cubic tantalum (Ta) [Im3̄m], dilute limit of Pd doping; ML-r²SCAN; heat of solution from its element: -0.7 eV
monoclinic Cs4 Hf3 O9 [P2₁/m], vacancy-mediated O self-diffusion, ion charge: -2, path: the easiest; ML-r2SCAN on a learned potential's paths; migration barrier: 0.8 eV
Cs2Zr7Fe3As6P3 [P1]; ML-r²SCAN; plasma frequency: 1.5 eV
trigonal Ba1 Mg1 O1 Te1 [P3m1]; ML-r²SCAN; estimated band gap: 2.6 eV
Na in the Mo matrix (T = 600 K); ML-r²SCAN; free energy of segregation to grain boundaries: -1.2 eV
amorphous Al–Si–O–N (34.5 at.% Al, 6.1 at.% Si, 50.5 at.% O and 8.9 at.% N); ML-r2SCAN with HSE06's shift (remark: a learned potential made the glass; this method failed a lab check); estimated Tauc gap: 5.2 eV
MnAlF6 [P-1]; ML-r2SCAN+U (remark: without LO-TO splitting); top optical phonon: 686 cm-1
monoclinic N5 Ti1 V1 Zn3 [P2₁]; ML-r²SCAN; electronic permittivity by r2SCAN: 7.7
orthorhombic As2 Ca2 Cd1 [Cmc2₁]; ML-r2SCAN+rVV10; hole mass: 0.5 m_e
orthorhombic Ag3 Pd4 [Immm], (100)-oriented surface; ML-r²SCAN; work function: 4.8 eV
monoclinic Ru1 Se6 Sn2 [Pm], vacancy-mediated Sn self-diffusion, ion charge: 2, path: the easiest; ML-r2SCAN+rVV10 on a learned potential's paths; migration barrier: 1.1 eV
LaFeBC [P4/nmm], (110) surface; ML-r²SCAN; surface energy: 1.1 J/m2